# Properties predicted by machine learning for possibly hypothetical materials

* bismuth lanthanum oxide (BiLa₇O₁₂) (I2₁2₁2₁): ML-r²SCAN (remark: without LO-TO splitting) highest zone-center phonon 529 cm-1
* xenotime erbium phosphate, Zr_Er defect: ML-HSE06 (remark: further charges may be stable; 4f levels left out) transition level above valence band (+1/0) 5.20 eV
* BeSnP2 (I-42d), (110) surface: ML-r²SCAN surface energy 1.02 J/m2
* As₂Co₂O₈Sr (R3̄), As/Co site exchange, charge: 0: ML-r2SCAN+U energy to exchange two nearby atoms 4.41 eV
* AcAsBeO₆Sr (P4₂/mmc), V_O (q = 0) defect, O-rich growth conditions: ML-r²SCAN formation energy 4.15 eV
* Ba₃Cu₁₀Ge₅O₂₀Zn₂ (Cmc2₁), temp. 300 K: ML-r²SCAN isotopically pure lattice thermal conductivity 1.16 W/(m K)
* Sc3ZnIn8Co2 (Cmcm), In and Sc on each other's sites, charge: 0: ML-r²SCAN energy to exchange two nearby atoms 0.98 eV
* Mg₂TlAl intermetallic (F4̄3m): ML-r²SCAN estimated band gap 0.00 eV
* Sc₄WRu₅ intermetallic (P4/m): ML-r²SCAN plasma frequency 5.02 eV
* Al₀.₈₁₂₅In₀.₁₈₇₅As/In₀.₃₁₂₅Al₀.₁₂₅Ga₀.₅₆₂₅As heterojunction, coherently strained to (001)-oriented GaAs: ML-HSE06 with spin–orbit coupling (remark: this method failed a lab check) electron barrier from the first layer into the second -0.31 eV
* N in Mo at 550 K: ML-r²SCAN free energy of segregation to grain boundaries -2.17 eV
* AuIrS2 (C2/c): ML-HSE06 estimated band gap 1.40 eV